Estimated by a model fitted to DFT

estimated r2SCAN+rVV10 gives a film of hexagonal WSe₂(0001) on trigonal CaIr₂P₂(0001) a work of separation of 0.58 J/m².
estimated r2SCAN+rVV10 predicts that a film of Co2Si-type Ni₂Ge(001) on tetragonal CdZnTe₂(112) [zincblende (110)] (remark: this method failed a lab check: work of separation) has a work of separation of 1.67 J/m².
estimated r2SCAN+rVV10 gives Nb(110) on Sr-ended SrVO3(001) (cubic perovskite structure) (remark: this method has passed no lab check, and failed one on pairs that react) a work of separation of 1.76 J/m².
estimated r2SCAN+rVV10 predicts that P4/mmm TiAl(110) on Fm-3m LaTe(100) has a work of separation of 1.33 J/m².
estimated r2SCAN+rVV10 gives a film of hexagonal Zr₅Si₃(0001) on hexagonal NbAu₂(101̄0) a work of separation of 3.86 J/m².
estimated r2SCAN+rVV10 gives a film of orthorhombic CuSe₂(101) on hexagonal WN(101̄0) a work of separation of 0.63 J/m².
estimated r2SCAN+rVV10 predicts that a film of cubic SrMg(100) on tetragonal BPO₄(100) (remark: this method failed a lab check: work of separation) has a work of separation of 1.06 J/m².
estimated r2SCAN+rVV10 predicts that a film of cubic Nb₃Al₂C(110) on cubic MgTe₂(110) (remark: this method failed a lab check: work of separation) has a work of separation of 2.56 J/m².
estimated r2SCAN+rVV10 predicts that a film of orthorhombic PtGe₂(010) on cubic perovskite KMgH₃(100) (remark: this method failed a lab check: work of separation) has a work of separation of 0.89 J/m².
estimated r2SCAN+rVV10 gives the Ru(0001)–Al-terminated 211 MAX-structured Nb₂AlC(0001) interface (remark: this method has passed no lab check, and failed one on pairs that react) a work of separation of 4.79 J/m².
estimated r2SCAN+rVV10 gives a film of orthorhombic Sb₂S₃(101) on orthorhombic MoO₃(100) a work of separation of 0.16 J/m².
estimated r2SCAN+rVV10 gives a film of orthorhombic Ca₂Si(001) on chalcopyrite CaGeN₂(110) a work of separation of 1.43 J/m².
estimated r2SCAN+rVV10 gives I41/amd Sn(110) on P63/m Ti3Se4(10-10) a work of separation of 1.17 J/m².
estimated r2SCAN+rVV10 predicts that a film of orthorhombic Cu₃Ge(100) on monoclinic NbSb₂(101̄) has a work of separation of 1.29 J/m².
estimated r2SCAN+rVV10 gives a film of cubic AgBr(100) on tetragonal PbClF(001) a work of separation of 0.56 J/m².
estimated r2SCAN+rVV10 predicts that Pm-3m MgPd(100) on P3121 BiPO4(10-10) (remark: this method failed a lab check: work of separation) has a work of separation of 1.72 J/m².
estimated r2SCAN+rVV10 gives a film of cubic Na₂Se(110) on orthorhombic Ag₂SiO₃(001) a work of separation of 1.35 J/m².
estimated r2SCAN+rVV10 predicts that Pm-3m ThTe(110) on R-3 CaSnO3(0001) (remark: this method failed a lab check: work of separation) has a work of separation of 0.81 J/m².
estimated r2SCAN+rVV10 gives the Au(001)–litharge-structured PbO(001) interface (remark: this method failed a lab check: a work of adhesion's change between two substrates) a work of separation of 0.93 J/m².
estimated r2SCAN+rVV10 predicts that a film of hexagonal LaCu₂(0001) on cubic Laves phase YPt₂(110) has a work of separation of 3.22 J/m².
estimated r2SCAN+rVV10 gives the Cu₃Au(111)–rutile-structured OsO₂(110) interface (remark: this method has passed no lab check, and failed one on pairs that react) a work of separation of 1.71 J/m².
estimated r2SCAN+rVV10 gives a film of tetragonal VNi₃(112) on orthorhombic Cu₃Ge(001) a work of separation of 3.78 J/m².
estimated r2SCAN+rVV10 predicts that P4/mbm Nb3Si2(100) on Fd-3m Ge(111) (remark: this method failed a lab check: work of separation) has a work of separation of 2.8 J/m².
estimated r2SCAN+rVV10 gives Fm-3m CaF2(111) on Cmcm La3TaO7(110) a work of separation of 0.81 J/m².